Estimates for ideal, clean interfaces

1. tetragonal Cu₂ZnGeSe₄(001) on tetragonal CuBS₂(110): ML-predicted r2SCAN+rVV10 work of interfacial separation 0.39 J m⁻²
2. AgMg(110) on VSi-ended A15-structured V₃Si(001): ML-predicted r2SCAN+rVV10 (remark: this method has passed no lab check, and failed one on pairs that react) work of separation (WoS) 2.58 J m⁻²
3. cubic NaI(100) on rhombohedral NaHF₂(011̄2): ML-predicted r2SCAN+rVV10 work of interfacial separation 0.26 J m⁻²
4. Ag(111) on C40-structured TaSi₂(112̄1): ML-predicted r2SCAN+rVV10 (remark: this method has passed no lab check, and failed one on pairs that react) work of separation (WoS) 2.22 J m⁻²
5. Pm-3m NiAl(110) on Fm-3m LaH2(111): ML-predicted r2SCAN+rVV10 work of interfacial separation 1.79 J m⁻²
6. cubic ZrIr₃(100) on cubic RbBr(100): ML-predicted r2SCAN+rVV10 (remark: this method failed a lab check: work of separation) work of interfacial separation 0.51 J m⁻²
7. Pna21 BeSiN2(010) on Fm-3m K2SnCl6(110): ML-predicted r2SCAN+rVV10 work of interfacial separation 0.47 J m⁻²
8. hexagonal BN(0001) on orthorhombic Cu₂HgSiSe₄(010): ML-predicted r2SCAN+rVV10 work of interfacial separation 0.29 J m⁻²
9. P6/mmm CoSn(10-10) on Cmc21 Ge2ON2(110): ML-predicted r2SCAN+rVV10 (remark: this method failed a lab check: work of separation) work of interfacial separation 1.95 J m⁻²
10. cubic Ni(110) on orthorhombic BiTi₈O₇(010): ML-predicted r2SCAN+rVV10 work of interfacial separation 3.23 J m⁻²
11. tetragonal Sn(110) on hexagonal KSnAs(101̄0): ML-predicted r2SCAN+rVV10 (remark: this method failed a lab check: work of separation) work of interfacial separation 0.65 J m⁻²
12. W(110) (Pm3̄n) on tetragonal CuInTe₂(110): ML-predicted r2SCAN+rVV10 (remark: this method failed a lab check: work of separation) work of interfacial separation 2.43 J m⁻²
13. monoclinic YNbO₄(010) on TiO₂(101) (I4₁/amd): ML-predicted r2SCAN+rVV10 work of interfacial separation 0.5 J m⁻²
14. orthorhombic IrGe(001) on tetragonal ZrSiSe(001): ML-predicted r2SCAN+rVV10 work of interfacial separation 0.64 J m⁻²
15. tetragonal Cu₂CdSnTe₄(001) on cubic NaCl(100): ML-predicted r2SCAN+rVV10 work of interfacial separation 0.22 J m⁻²
16. cubic ZnSe(110) on rhombohedral BaGeF₆(112̄0): ML-predicted r2SCAN+rVV10 work of interfacial separation 0.2 J m⁻²
17. cubic NbN(100) on monoclinic LaVO₄(001): ML-predicted r2SCAN+rVV10 (remark: this method failed a lab check: work of separation) work of interfacial separation 1.62 J m⁻²
18. hexagonal WC(112̄0) on trigonal GaAsO₄(0001): ML-predicted r2SCAN+rVV10 (remark: this method failed a lab check: work of separation) work of interfacial separation 2.23 J m⁻²
19. cubic GeTe(100) on orthorhombic Sr₂In₂O₅(100): ML-predicted r2SCAN+rVV10 work of interfacial separation 1.79 J m⁻²
20. cubic Nb₃Ge(100) on tetragonal Nb₃Si(100): ML-predicted r2SCAN+rVV10 work of interfacial separation 4.87 J m⁻²
21. cubic MgPd(111) on hexagonal NbB₂(101̄1): ML-predicted r2SCAN+rVV10 work of interfacial separation 2.63 J m⁻²
22. I4/mmm La2O2Te(101) on R-3m RbHoSe2(11-20): ML-predicted r2SCAN+rVV10 work of interfacial separation 0.81 J m⁻²
23. orthorhombic ScGe(111) on cubic Ti₃InN(100): ML-predicted r2SCAN+rVV10 work of interfacial separation 2.79 J m⁻²
24. TiSi₂(001) (Cmcm) on tetragonal LiOH(001): ML-predicted r2SCAN+rVV10 (remark: this method failed a lab check: work of separation) work of interfacial separation 0.43 J m⁻²